Machine-learning estimates, not calculations

According to estimated r2SCAN+rVV10, YMg (100) deposited on Cr₅B₃ (001) has a work of separation of 3.93 J/m².
According to estimated r2SCAN+rVV10, WP₂ (010) deposited on hexagonal GaN (101̄0) (remark: this method failed a lab check: work of separation) has a work of separation of 2.26 J/m².
According to estimated r2SCAN+rVV10, In (101) deposited on SrTl (110) has a work of separation of 1.25 J/m².
At the estimated r2SCAN+rVV10 level, V (110) deposited on Cs₂TeBr₆ (111) (remark: this method failed a lab check: work of separation) shows a work of separation of 1.55 J/m².